Rough figures, taken from calculations and perturbed at random

{"formula": "diamond cubic Si", "sg": "Fd-3m", "case": "Ga on Si's site next to Sb on Si's site", "xc": "approximate HSE06", "pair binding energy (> 0 is attractive) for n-type limit, EF = Ec [eV]": 0.43}
{"formula": "diamond-cubic Ge", "sg": "Fd-3m, no. 227", "case": "F_i-P_Ge pair", "xc": "approximate HSE06", "pair binding energy (> 0 is attractive) for P_Ge^{1+} + F_i^{1-} → (P_Ge–F_i)^{0} [eV]": 0.46}
{"formula": "beta-Ga2O3", "sg": "C2/m, no. 12", "case": "S_O-Ge_Ga pair", "xc": "approximate HSE06", "pair binding energy (> 0 is attractive) for neutral pair from neutral constituents [eV]": -0.2}
{"formula": "bixbyite In2O3", "sg": "Ia-3, no. 206", "case": "F_i", "xc": "approximate HSE06", "remark": "F_i can rearrange into a lower defect", "(0/1−) level relative to the valence band maximum [eV]": 1.79}
{"formula": "diamond (C)", "case": "B_C-B_C pair", "xc": "approximate HSE06", "pair binding energy (> 0 is attractive) for B_C^{1-} + B_C^{1-} → (B_C–B_C)^{2-} [eV]": -1.8}
{"formula": "o-HfO2", "sg": "Pca21, no. 29", "case": "V_O", "xc": "approximate HSE06", "(2+/1+) level's depth below the conduction band minimum [eV]": 2.03}
{"formula": "wurtzite ZnO", "sg": "P63mc, no. 186", "case": "Mg_Zn-In_Zn pair", "xc": "approximate HSE06", "pair binding energy (> 0 is attractive) for neutral pair from neutral constituents [eV]": 0.08}
{"formula": "wurtzite GaN", "sg": "P63mc", "case": "Al on Ga's site next to Be on Ga's site", "xc": "approximate HSE06", "(0/1−) level's depth below the conduction band minimum [eV]": 2.67}
{"formula": "Pt", "sg": "Fm-3m, no. 225", "case": "Al–vacancy pair moving on the Pt sublattice, fcc", "xc": "approximate r²SCAN", "3D migration barrier [eV]": 1.09}
{"formula": "rhombohedral LaAlO3", "case": "Si_Al-Mg_Al pair", "xc": "approximate HSE06", "pair binding energy (> 0 is attractive) for neutral pair from neutral constituents [eV]": 5.17}
{"formula": "monoclinic ZrO2", "case": "Hf_Zr-Ge_Zr pair", "xc": "approximate HSE06", "pair binding energy (> 0 is attractive) for Ge_Zr^{1+} + Hf_Zr^{0} → (Ge_Zr–Hf_Zr)^{1+} [eV]": 0.09}
{"formula": "alpha-Al2O3", "sg": "R-3c, no. 167", "case": "O_i-O_i pair", "xc": "approximate HSE06", "(2+/1+) level relative to the valence band maximum [eV]": 0.85}
{"formula": "LiTaO3", "sg": "R3c", "case": "F migration by the vacancy mechanism, rhombohedral, on O's site, paired with a vacancy of O, charge +1", "xc": "approximate HSE06", "migration energy barrier E_mig (for transport at least along [1 2 -1]) [eV]": 2.01}
{"formula": "MgO", "sg": "Fm-3m", "case": "N on O's site next to a vacancy of O", "xc": "approximate HSE06", "remark": "N_O–v_O(+5) may not be converged", "(5+/2+) level relative to the valence band maximum [eV]": -0.07}
{"formula": "wurtzite AlN", "case": "C_N-B_Al pair", "xc": "approximate HSE06", "remark": "B_Al–C_N(+3) has rearranged away from the named sites", "(3+/2+) level relative to the valence band maximum [eV]": 1.4}
{"formula": "HfZrO4", "sg": "Pc", "case": "Ti migration by the interstitial mechanism, ordered ferroelectric, charge +4", "xc": "approximate r²SCAN", "remark": "The lowest form's or the saddle's largest moves, in the smaller cell and then in HSE06, add up to over 0.8 Å, so HSE06's value is less sure", "E_mig along [1 0 0] [eV]": 2.73}
{"formula": "2H-WS2", "case": "V_S-Nb_W pair", "xc": "approximate HSE06", "pair binding energy (> 0 is attractive) for Nb_W^{1-} + V_S^{0} → (Nb_W–V_S)^{1-} [eV]": 0.11}
{"formula": "rutile TiO2", "case": "Nb_Ti-Al_Ti pair", "xc": "approximate HSE06", "remark": "sensitive to the host's soft mode", "pair binding energy (> 0 is attractive) for Al_Ti^{1-} + Nb_Ti^{1+} → (Al_Ti–Nb_Ti)^{0} [eV]": -0.26}
{"formula": "rutile GeO2", "case": "V_O-Sb_Ge pair", "xc": "approximate HSE06", "remark": "at or just beyond a band edge in HSE06", "(1+/0) level relative to the valence band maximum [eV]": 4.39}
{"formula": "4H-SiC", "sg": "P63mc", "case": "vanadium (V, which isn't a vacancy) on Si's site next to a vacancy of C", "xc": "approximate HSE06", "(1−/2−) level relative to the valence band maximum [eV]": 2.32}
{"formula": "zircon-type HfSiO4", "case": "V_O-B_Si pair", "xc": "approximate HSE06", "pair binding energy (> 0 is attractive) for B_Si^{1-} + V_O^{0} → (B_Si–V_O)^{1-} [eV]": -1.09}
{"formula": "zinc-blende CdTe", "sg": "F-43m, no. 216", "case": "V_Cd-I_Te pair", "xc": "approximate HSE06", "pair binding energy (> 0 is attractive) for I_Te^{1+} + V_Cd^{0} → (I_Te–V_Cd)^{1+} [eV]": 0.65}
{"formula": "Ti", "sg": "P63/mmc, no. 194", "case": "migration of the C interstitial, hcp", "xc": "approximate r²SCAN", "energy barrier for migration within the (0 0 1) plane [eV]": 2.28}
{"formula": "O4 Si1 Zr1", "sg": "I41/amd, no. 141", "case": "Al_Si-Al_Si pair", "xc": "approximate HSE06", "pair binding energy (> 0 is attractive) for Fermi level at the host's own trapped electron's level [eV]": -0.48}
{"formula": "α-quartz SiO2", "sg": "P3221", "case": "Ge on Si's site next to interstitial K", "xc": "approximate HSE06", "pair binding energy (> 0 is attractive) for Ge_Si^{0} + K_i^{1+} → (Ge_Si–K_i)^{1+} [eV]": -0.22}
{"formula": "sinoite (Si2N2O)", "case": "H_i-H_i pair", "xc": "approximate HSE06", "remark": "the host may rearrange around H_i–H_i(-2)", "(0/2−) level relative to the valence band maximum [eV]": 5.74}
{"formula": "beta-Si3N4", "sg": "P63/m", "case": "C on N's site next to interstitial O", "xc": "approximate HSE06", "(2+/1+) level relative to the valence band maximum [eV]": 0.76}
{"formula": "zinc-blende GaAs", "sg": "F-43m", "case": "Cu on Ga's site next to Se on As's site", "xc": "approximate HSE06", "(0/1−) level relative to the valence band maximum [eV]": 0.16}
{"formula": "cubic Y2O3", "sg": "Ia-3, no. 206", "case": "H_i", "xc": "approximate HSE06", "(1+/1−) level relative to the valence band maximum [eV]": 3.96}
{"formula": "InGaZnO4", "sg": "P2/m", "case": "Al on Zn's site next to Si on Ga's site, an ordered alloy", "xc": "approximate HSE06", "pair binding energy (> 0 is attractive) for n-type limit, EF = Ec [eV]": -0.11}
{"formula": "F3 Y1", "sg": "Pnma, no. 62", "case": "migration of the Pd interstitial, orthorhombic, net charge 0", "xc": "approximate r²SCAN", "E_mig along [0 1 0] [eV]": 1.09}
{"formula": "hexagonal La2O3", "sg": "P-3m1", "case": "Hf on La's site next to Hf on La's site", "xc": "approximate HSE06", "pair binding energy (> 0 is attractive) for Hf_La^{1+} + Hf_La^{1+} → (Hf_La–Hf_La)^{2+} [eV]": 0.24}